Surrogate-model predictions

film of TbZn (100) (Pm-3m) on Ir2Si (010) (Pnma) by estimated r²SCAN+rVV10 -> ideal work of separation 4.33 J/m²
film of TaIr3 (100) (Pm-3m) on YOF (0001) (R-3m) by estimated r²SCAN+rVV10 (remark: this method failed a lab check: work of separation) -> ideal work of separation 0.74 J/m²
film of TaTe2 (20-1) (C2/m) on ThNiSn (110) (F-43m) by estimated r²SCAN+rVV10 (remark: this method failed a lab check: work of separation) -> ideal work of separation 1.19 J/m²
film of Ag2F (01-11) (P-3m1) on Ti2AlC (0001) (P6_3/mmc) by estimated r²SCAN+rVV10 -> ideal work of separation 4.15 J/m²
P42/mnm MoO2(101) on I4/mcm Ta2Si(112) by estimated r²SCAN+rVV10 -> ideal work of separation 3.94 J/m²
P4/mmm TiAlN2(001) [rock salt (100)] on Cmcm LaRh(111) by estimated r²SCAN+rVV10 -> ideal work of separation 2.09 J/m²
film of BaNbO3 (100) (Pm-3m) on LuMg (100) (Pm-3m) by estimated r²SCAN+rVV10 -> ideal work of separation 2.58 J/m²
film of LaMg2 (111) (Fd-3m) on ZrSi2 (010) (Cmcm) by estimated r²SCAN+rVV10 -> ideal work of separation 2.88 J/m²